Compound	Symmetry	Functional	ΔHf [eV/atom]
Na6ZnSi2	I4/m	ML-DFT-r2SCAN	0.0